Surrogate-model predictions

ML-predicted r²SCAN+rVV10 gives Pbam Ru5Si3(110) on Pm-3m TiIr3(110) an ideal work of separation of 5.6 J/m^2.

ML-predicted r²SCAN+rVV10 predicts that W(110) on NbN(001) (rock salt structure) (remark: this method has passed no lab check, and failed one on pairs that react) has an ideal work of separation of 3.5 J/m^2.

ML-predicted r²SCAN+rVV10 gives a Fm-3m TiC (100)/P4/nmm BaHI (001) stack (remark: this method failed a lab check: work of separation) an ideal work of separation of 0.3 J/m^2.

ML-predicted r²SCAN+rVV10 gives P6/mmm ZrB2(0001) on R-3m CsICl2(10-11) (remark: this method failed a lab check: work of separation) an ideal work of separation of 2.7 J/m^2.

ML-predicted r²SCAN+rVV10 predicts that a Pm-3m TmAu (111)/P-6m2 MoC (11-20) stack has an ideal work of separation of 3.2 J/m^2.

ML-predicted r²SCAN+rVV10 gives a Cmcm Fe3Al2Si4 (010)/C2/m Hf2Te (100) stack an ideal work of separation of 2.5 J/m^2.

ML-predicted r²SCAN+rVV10 predicts that a Cmcm Pd3Te2 (110)/Cmcm ScGe (001) stack has an ideal work of separation of 2.3 J/m^2.

ML-predicted r²SCAN+rVV10 gives a P6/mmm SrPd5 (11-21)/I4/mmm Sr2ZnN2 (110) stack (remark: this method failed a lab check: work of separation) an ideal work of separation of 1.6 J/m^2.